crystal & space group & case & theory & remark & result \\
\hline
Sr2Ta2O7 & C2/m, monoclinic & (021) slab, from the bulk band edges & ML-r²SCAN & - & ionization energy 7.30 eV \\
Ir2ZrAl & Fm-3m, cubic & (111) slab & ML-r²SCAN & - & work function 4.51 eV \\
PtGe on F-terminated diamond(001) & - & - & ML-r²SCAN & - & interface energy -2.99 J/m² \\
HgZn3S4 & P-43m, cubic & Cr-on-Zn substitution (Cr_Zn) & ML-DD-RSH-CAM & further charges may be stable & transition level above valence band (0/-1) 2.52 eV \\
Sr2Zn2AsP2 & C2, monoclinic & P antisite on the Zn site (P_Zn), at the defect's most favorable μ limit & ML-r2SCAN with HSE06 band edges & further charges may be stable & formation energy with Fermi level in mid gap 1.78 eV \\
Th2ScGa7 & Ibam & (011) surface & ML-r²SCAN & - & work function 4.04 eV \\
AlMo(BO3)2 & R32, rhombohedral & - & ML-HSE06 & - & predicted band gap 4.20 eV \\
non-crystalline SiO2-ZnO-WO3-Ga2O3 (36.5 mol% ZnO, 21.9 mol% WO3 and 4.2 mol% Ga2O3, balance SiO2) & - & - & ML-r2SCAN+rVV10 & a learned potential made the glass & formation energy -2.32 eV/atom \\
Na3Ba3GaP4 & P63mc & (10-10) surface & ML-r2SCAN+rVV10 & - & ionization energy 2.42 eV \\
matlockite-structured LaOBr(001)/TiAl(101) interface & - & - & ML-r2SCAN+rVV10 with HSE06 band edges & - & electron barrier 1.19 eV \\
Ni9Sb6OSe2 & Cm, monoclinic & (010) slab & ML-r²SCAN & - & surface energy 0.74 J/m² \\
monolayer SnSe2 on NiSi2(111) & - & - & ML-r2SCAN+rVV10 & - & unrelaxed work of separation 0.91 J/m² \\